Rough figures, taken from calculations and perturbed at random

In2O3 (Ia-3), interstitially diffusing H [+1], bixbyite
functional: approximate r2SCAN
migration barrier (in all three dimensions): 1.16 eV

HfSiO4, 0 state of vacancy-mediated S_O (V_O partner), zircon-type
functional: approximate r2SCAN
remark: At the highest saddle the closed shell isn't the lowest electronic state
migration enthalpy (in all three dimensions): 3.93 eV

HfO2 (P21/c), Cu interstitial in the +2 charge state, monoclinic, unpaired electrons: 1
functional: approximate HSE06
diffusion barrier (in all three dimensions): 2.98 eV

rutile TiO2, W_Ti + V_Ti complex [-2]
functional: approximate HSE06
migration barrier (along [0 0 1]): 2.5 eV

CdTe, interstitial Ge, q = +2, zinc-blende
functional: approximate r2SCAN
migration barrier (in all three dimensions): 0.87 eV

BN, Co interstitial in charge state 0, zinc-blende, unpaired electrons: 1
functional: approximate r2SCAN
migration barrier (in all three dimensions): 0.81 eV

SiO2, Sn atom at an interstitial site [+2], α-quartz
functional: approximate r2SCAN
remark: The lowest form's or the saddle's largest moves, in the smaller cell and then in HSE06, add up to over 0.8 Å, so HSE06's value is less sure
activation energy for migration (along [0 0 1]): 0.57 eV

LaAlO3 (R-3c), Cl migration by the interstitial mechanism, rhombohedral, charge -1
functional: approximate r2SCAN
remark: The lowest form's or the saddle's largest moves, in the smaller cell and then in HSE06, add up to over 0.8 Å, so HSE06's value is less sure
long-range migration barrier (in all three dimensions): 0.94 eV

rock-salt MgO, Ag_i carrying total charge +1
functional: approximate HSE06
migration energy (in all three dimensions): 0.01 eV

BeO (P63mc), Ag_i with charge +1, wurtzite
functional: approximate r2SCAN
remark: In r2SCAN a form with the displaced host atom further from the guest, or the host further rearranged, lies up to 0.2 eV below the lowest compact form
long-range migration barrier (within the (0 0 1) plane): 1 eV

AlN (P63mc), -2 state of the interstitial C atom, wurtzite
functional: approximate r2SCAN
remark: In r2SCAN a form with the displaced host atom further from the guest, or the host further rearranged, lies up to 0.1 eV below the lowest compact form
hopping barrier for long-range diffusion (in all three dimensions): 1.47 eV

Ti, Si on the Ti site paired with a Ti vacancy, hcp
functional: approximate r2SCAN
activation energy for migration (within the (0 0 1) plane): 1.54 eV

WSe2 (P63/mmc), interstitial K diffusion, bulk 2H, charge +1
functional: approximate r2SCAN
remark: r2SCAN's barrier changed by -0.31 eV from the smaller supercell to the larger, so it may not be converged in the cell's size
activation energy for migration (within the (0 0 1) plane): 1.16 eV

silicon, interstitial Ge atoms with charge +2
functional: approximate HSE06
remark: In r2SCAN, at the highest saddle, a mostly empty level lies below the host's valence edge, so the defect may not quite hold this charge there
rate-limiting migration barrier (in all three dimensions): 1.03 eV

Al2O3, interstitial Mg atom [+2], θ-phase
functional: approximate HSE06
migration energy (along [0 1 0]): 0.32 eV

HfZrO4 (Pc), migration of interstitial Si, ordered ferroelectric, charge +4
functional: approximate r2SCAN
kinetic barrier to long-range diffusion (along [1 0 0]): 1.98 eV